{"compound": "Sr2MgScPO3", "space_group": "No. 129", "method": "ML-r2SCAN", "stiffness coefficient c13 [GPa]": 52}
{"compound": "Ge3VAl4", "space_group": "P4/mmm", "method": "ML-r2SCAN", "stiffness coefficient c13 [GPa]": 53}
{"compound": "ordered Zr0.25Ti0.75Si", "space_group": "No. 6", "method": "ML-r2SCAN", "stiffness coefficient c13 [GPa]": 86}
{"compound": "Ba2InAlTe5", "space_group": "Cmc21", "method": "ML-r2SCAN+rVV10", "stiffness coefficient c13 [GPa]": 24}